Approximate values: calculated results with some random noise added.

The approximate r2SCAN result for the 3D migration barrier of N interstitial migration in wurtzite BeO (q=-1) is 1.98 eV.
With exchange and correlation described by approximate r2SCAN, the 3D migration barrier for the Ge–vacancy pair moving on the Si sublattice in 3C-SiC (q=-1, unpaired electrons: 3) (remark: If the spin changes on the way, to 1 unpaired electrons, the barrier in r2SCAN could be as low as 3.52 eV; If the spin changes on the way, to 1 unpaired electrons, the barrier in HSE06 could be as low as 3.47 eV) is 3.29 eV.
Entry for Pd interstitial migration in α-quartz GeO₂ (q=+2): approximate HSE06 ΔE_m ([0 0 1] direction) = about 0.87 eV.
The short answer is that the approximate HSE06 3D migration barrier for Si migration by the interstitial mechanism in BAs (F-43m, zinc-blende, charge +2) (remark: In r2SCAN a form with the displaced host atom further from the guest, or the host further rearranged, lies up to 0.8 eV below the lowest compact form) is 1.98 eV.
This section concerns vanadium interstitial migration in polar orthorhombic HfO₂ (q=+2, unpaired electrons: 3) (remark: r2SCAN's barrier changed by +0.32 eV from the smaller supercell to the larger, so it may not be converged in the cell's size), whose ΔE_m ([0 0 1] direction) in approximate HSE06 is 3.27 eV.
Approximate HSE06 predicts the migration energy barrier E_m parallel to the (0 0 1) plane for Ar interstitial migration in corundum Al₂O₃ (q=0) (remark: The lowest form's or the saddle's largest moves, in the smaller cell and then in HSE06, add up to over 0.8 Å, so HSE06's value is less sure) to be about 1.3 eV.
The approximate HSE06 result for the migration energy barrier E_m parallel to the (1 0 0) plane of Au interstitial migration in monoclinic ZrO₂ (q=-1) (remark: The r2SCAN search in 96 sites also met a path whose top is at only about 1.3 eV) is 2.11 eV.
For Ca migration by the interstitial mechanism in ZnS (F-43m, zinc-blende, charge +2), approximate r2SCAN gives the 3D migration barrier as about 1.00 eV.
With the approximate HSE06 functional, the 3D migration barrier for Ni migration by the interstitial mechanism in C (Fd-3m, diamond-cubic, charge 0) works out to about 0.33 eV.
The predicted ΔE_m ([0 0 1] direction) for Ga interstitial migration in zircon-type ZrSiO₄ (q=+1), using approximate HSE06, is 0.05 eV.
The approximate HSE06 result for the 3D migration barrier of Mn interstitial migration in zinc-blende BAs (q=0, unpaired electrons: 3) is about 1.8 eV.
For the 3D migration barrier of Li migration by the interstitial mechanism in TiO2 (I41/amd, anatase, charge +1), approximate r2SCAN yields 1.16 eV.
Next is Au interstitial migration in 3C-SiC (q=+1), where approximate r2SCAN puts the 3D migration barrier at 2.07 eV.
With approximate r2SCAN, the ΔE_m ([1 2 -1] direction) for Ni interstitial migration in rhombohedral AlLaO₃ (q=+2) (remark: At the highest saddle the closed shell isn't the lowest electronic state; If the spin changes on the way, to 2 unpaired electrons, the barrier in r2SCAN could be as low as 2.36 eV; If the spin changes on the way, to 2 unpaired electrons, the barrier in HSE06 could be as low as 2.08 eV) is about 3.27 eV.
